ML-r²SCAN+rVV10 with HSE06 band edges predicts that monolayer WSe2 in contact with Zr(10-10) (remark: this method failed a lab check) has a φBn of 0.75 eV.
ML-r²SCAN+rVV10 with HSE06 band edges gives monolayer ZrS3 in contact with Co(0001) (remark: this method failed a lab check) a φBn of 0.16 eV.